Estimated by a model fitted to DFT

formula, functional, remark, work of separation [J m⁻²]
Mg-terminated cubic perovskite-type KMgF3(001)/Cd(0001) interface, ML-r2SCAN+rVV10, this method failed a lab check: a work of adhesion's change between two substrates, 0.3